Surrogate-model predictions

formula	symmetry	case	functional	remark	result
bulk 2H-WS2	-	nearest-neighbor pair of interstitial Li and F replacing a S atom	ML-estimated HSE06	shallow levels aren't counted	CBM-referenced depth of ε(+1/0) 0.85 eV
rutile TiO2	P42/mnm	Mg_Ti substitution next to a Zr_Ti substitution	ML-predicted HSE06	shallow levels aren't counted	E_C − ε(0/-2) 2.92 eV